Estimates from a network trained on simulations

- Ge (space group I41/amd), dilute La solute: ML-r²SCAN heat of solution from its element -0.18 eV